Properties predicted by machine learning for possibly hypothetical materials (not simulated directly):

Compound, Space group, Functional, Interband ε_2 at 0.75 eV
Y6CSe2Te3, C2/m, ML-r2SCAN+rVV10, 17.4
Al₃Cu₅Ni₇Pd, P3̄m1, ML-r²SCAN, 48.5
Ca₃Cu₈Ga, R3m, ML-r²SCAN, 72
MgZn₈Fe₁₄Si₇Pt₃₂, P1, ML-r²SCAN, 47.0
Mg₃Au₂Al, P4/mmm, ML-r²SCAN, 61
V₂WRu, Fm3̄m, ML-r²SCAN, 76
Ag₈Ge₃CN₂, P4/nmm, ML-r²SCAN, 31.2
VGeAs, P4/nmm, ML-r²SCAN, 15.9
BaCaCu₂Si₂, Cm, ML-r²SCAN, 20.7
Sc₃Co₇Ni₂, R3̄m, ML-r²SCAN, 66
TiV12Mo6, P-1, ML-r²SCAN, 64
LaYAu3, Cmcm, ML-r²SCAN, 54
La₂Au₂Ge₃, Cmcm, ML-r²SCAN, 35.0
Hf₂ZnGa₄, P6₃mc, ML-r²SCAN, 44.9
Ba₂Ni₄InGe₃, P4̄m2, ML-r²SCAN, 39.7
La₆Mo₅F, C2/m, ML-r2SCAN+rVV10, 48.4